# Values estimated by a neural network for materials that may not exist (not first-principles results)

When the a-SiO2/a-HfO2 interface with Nb–Ho oxide interlayer (cation ratio 75:25) is calculated with ML-r²SCAN (remark: a learned potential made the glass; this method failed a lab check; the HfO2 is largely crystalline), the threshold shift is -0.15 V.

We ran ML-r²SCAN on amorphous SiO2/HfO2 with an oxide layer of 50% B and 50% Ti (remark: a learned potential made the glass; this method failed a lab check; the HfO2 is largely crystalline) and found that its threshold shift is -0.11 V.

We ran ML-r²SCAN on the a-SiO2/a-HfO2 interface with Li–Ce oxide interlayer (cation ratio 50:50) (remark: a learned potential made the glass; this method failed a lab check; the HfO2 is largely crystalline) and found that its threshold shift is -0.72 V.

We ran ML-r²SCAN on amorphous SiO2/HfO2 with an oxide layer of 50% B and 50% Te (remark: a learned potential made the glass; this method failed a lab check; the HfO2 is largely crystalline) and found that its threshold shift is -0.74 V.

When amorphous SiO2/HfO2 with an oxide layer of 75% Li and 25% Ta is calculated with ML-r²SCAN (remark: a learned potential made the glass; this method failed a lab check; the HfO2 is largely crystalline), the threshold shift is -0.82 V.

We ran ML-r²SCAN on the a-SiO2/a-HfO2 interface with Eu–Y oxide interlayer (cation ratio 50:50) (remark: a learned potential made the glass; this method failed a lab check; the HfO2 is largely crystalline) and found that its threshold shift is -0.42 V.

When amorphous SiO2/HfO2 with an oxide layer of 75% La and 25% Te is calculated with ML-r²SCAN (remark: a learned potential made the glass; this method failed a lab check; the HfO2 is largely crystalline), the threshold shift is -0.62 V.

We ran ML-r²SCAN on the a-SiO2/a-HfO2 interface with Pm–Sr oxide interlayer (cation ratio 75:25) (remark: a learned potential made the glass; this method failed a lab check; the HfO2 is largely crystalline) and found that its threshold shift is -0.75 V.

We ran ML-r²SCAN on an amorphous SiO2/HfO2 stack with an oxide layer whose cations are 50% calcium and 50% zirconium at a combined areal density of 3.6×10¹⁴ cm⁻² (remark: a learned potential made the glass; this method failed a lab check; the HfO2 is largely crystalline) and found that its threshold shift is -0.49 V.

We ran ML-r²SCAN on the a-SiO2/a-HfO2 interface with La–Ti oxide interlayer (cation ratio 50:50) (remark: a learned potential made the glass; this method failed a lab check; the HfO2 is largely crystalline) and found that its threshold shift is -0.35 V.

When the a-SiO2/a-HfO2 interface with Sm–Mg oxide interlayer (cation ratio 75:25) is calculated with ML-r²SCAN (remark: a learned potential made the glass; this method failed a lab check; the HfO2 is largely crystalline), the threshold shift is -0.48 V.

We ran ML-r²SCAN on amorphous SiO2/HfO2 with an oxide layer of 50% Ge and 50% V, at 3.6×10¹⁴ cations/cm² (remark: a learned potential made the glass; this method failed a lab check; the HfO2 is largely crystalline) and found that its threshold shift is -0.18 V.

We ran ML-r²SCAN on amorphous SiO2/HfO2 with an oxide layer of 50% Sm and 50% Mo (remark: a learned potential made the glass; this method failed a lab check; the HfO2 is largely crystalline) and found that its threshold shift is -0.32 V.

When amorphous SiO2/HfO2 with an oxide layer of 50% Sr and 50% La, at 3.6×10¹⁴ cations/cm² is calculated with ML-r²SCAN (remark: a learned potential made the glass; this method failed a lab check; the HfO2 is largely crystalline), the threshold shift is -0.95 V.

We ran ML-r²SCAN on the a-SiO2/a-HfO2 interface with Ta–Pb oxide interlayer (cation ratio 75:25) (remark: a learned potential made the glass; this method failed a lab check; the HfO2 is largely crystalline) and found that its threshold shift is -0.38 V.

We ran ML-r²SCAN on the a-SiO2/a-HfO2 interface with Cs–Al oxide interlayer (cation ratio 75:25) (remark: a learned potential made the glass; this method failed a lab check; the HfO2 is largely crystalline) and found that its threshold shift is -1.75 V.

When amorphous SiO2/HfO2 with an oxide layer of 75% Sr and 25% Nd is calculated with ML-r²SCAN (remark: a learned potential made the glass; this method failed a lab check; the HfO2 is largely crystalline), the threshold shift is -1.04 V.

We ran ML-r²SCAN on the a-SiO2/a-HfO2 interface with Ta–Tc oxide interlayer (cation ratio 75:25) (remark: a learned potential made the glass; this method failed a lab check; the HfO2 is largely crystalline) and found that its threshold shift is -0.32 V.

When the a-SiO2/a-HfO2 interface with C–Ti oxide interlayer (cation ratio 75:25) is calculated with ML-r²SCAN (remark: a learned potential made the glass; this method failed a lab check; the HfO2 is largely crystalline), the threshold shift is -0.41 V.

We ran ML-r²SCAN on the a-SiO2/a-HfO2 interface with Ti–B oxide interlayer (cation ratio 75:25) (remark: a learned potential made the glass; this method failed a lab check; the HfO2 is largely crystalline) and found that its threshold shift is -0.10 V.

We ran ML-r²SCAN on amorphous SiO2/HfO2 with an oxide layer of 75% Mo and 25% Mg (remark: a learned potential made the glass; this method failed a lab check; the HfO2 is largely crystalline) and found that its threshold shift is -0.25 V.

We ran ML-r²SCAN on the a-SiO2/a-HfO2 interface with Li–Mg oxide interlayer (cation ratio 50:50) (remark: a learned potential made the glass; this method failed a lab check; the HfO2 is largely crystalline) and found that its threshold shift is -0.66 V.

When the a-SiO2/a-HfO2 interface with Be–W oxide interlayer (cation ratio 75:25) is calculated with ML-r²SCAN (remark: a learned potential made the glass; this method failed a lab check; the HfO2 is largely crystalline), the threshold shift is 0.10 V.

We ran ML-r²SCAN on the a-SiO2/a-HfO2 interface with Ba–Mo oxide interlayer (cation ratio 75:25) (remark: a learned potential made the glass; this method failed a lab check; the HfO2 is largely crystalline) and found that its threshold shift is -1.15 V.